Within ML-r2SCAN+rVV10, amorphous Ge28Ag24Te48 (remark: a learned potential made the glass) is found to have a formation energy of 0.0 eV/atom.
Within ML-r2SCAN+rVV10, a-Y₅₅C₂₁H₁₇O₇ (density 2.481 g/cm³) (remark: a learned potential made the glass) is found to have a formation energy of -0.7 eV/atom.
Within ML-r2SCAN+rVV10, a-Si₀.₉₁N₀.₀₉ (density 2.512 g/cm³) (remark: a learned potential made the glass) is found to have a formation energy of 0.1 eV/atom.
Within ML-r2SCAN+rVV10, a-Zr₀.₆₁Ti₀.₃₉O₂ (remark: a learned potential made the glass) is found to have a formation energy of -3.5 eV/atom.
Within ML-r2SCAN+rVV10, a-Al₂O₃-La₂O₃-HfO₂-TiO₂ (30.5 mol% Al₂O₃, 22.1 mol% La₂O₃ and 7.6 mol% TiO₂, balance HfO₂) (remark: a learned potential made the glass) is found to have a formation energy of -3.6 eV/atom.
a-Zn₀.₇₄Ga₀.₁₈In₀.₀₈O₁.₁₃ was studied in ML-r2SCAN+rVV10 (remark: a learned potential made the glass), where its formation energy equals -1.7 eV/atom.
Within ML-DFT-r2SCAN, amorphous Mo73Ti16Ni11 (remark: a learned potential made the glass) is found to have a formation energy of 0.2 eV/atom.
Within ML-r2SCAN+rVV10, amorphous Sb30Te36Se34 (remark: a learned potential made the glass) is found to have a formation energy of -0.1 eV/atom.
Within ML-DFT-r2SCAN, Co₆₃Al₂₇Hf₆B₄ metallic glass (remark: a learned potential made the glass) is found to have a formation energy of -0.1 eV/atom.
Within ML-r2SCAN+rVV10, amorphous La36Al34Hf30 oxynitride with 13% N (remark: a learned potential made the glass) is found to have a formation energy of -3.3 eV/atom.
a-Sb₅₂Si₂₉Ge₁₉ was studied in ML-r2SCAN+rVV10 (remark: a learned potential made the glass), where its formation energy equals 0.2 eV/atom.
Within ML-r2SCAN+rVV10, amorphous W33Te28Ta26Ti13 oxide (remark: a learned potential made the glass) is found to have a formation energy of -2.3 eV/atom.
a-PbO-SiO₂-Y₂O₃ (38.5 mol% SiO₂ and 9.9 mol% Y₂O₃, balance PbO) was studied in ML-r2SCAN+rVV10 (remark: a learned potential made the glass), where its formation energy equals -2.5 eV/atom.
Within ML-r2SCAN+rVV10, a-Si₀.₆₈Mg₀.₃₂O₀.₆₇N₀.₆₇ (remark: a learned potential made the glass) is found to have a formation energy of -2.0 eV/atom.
a-Si₀.₇₂Al₀.₂Zr₀.₀₈O₁.₀₅N₀.₅₇ was studied in ML-r2SCAN+rVV10 (remark: a learned potential made the glass), where its formation energy equals -2.3 eV/atom.
Zr₅₈Si₁₈B₁₅Ni₉ metallic glass was studied in ML-DFT-r2SCAN (remark: a learned potential made the glass), where its formation energy equals -0.4 eV/atom.